Predictions of a model fitted to DFT for materials that may not exist.

Compound	Symmetry	Method	Remark	Result
GaN(0001)A [P63mc]/Sr2B2O5(001) [P21/c]	-	ML-r2SCAN+rVV10 with HSE06 band edges	-	valence-band offset (film minus the substrate) 1.14 eV
MgCuAu14	P4/mmm, tetragonal	ML-r²SCAN	-	shear modulus of elasticity 21.1 GPa
LiCo2Ge	Fm-3m, cubic	ML-r²SCAN	-	shear modulus of elasticity 101 GPa
non-crystalline (WO3)0.55(HfO2)0.34(TiO2)0.11	-	ML-r2SCAN+rVV10	a learned potential made the glass	elastic modulus 56 GPa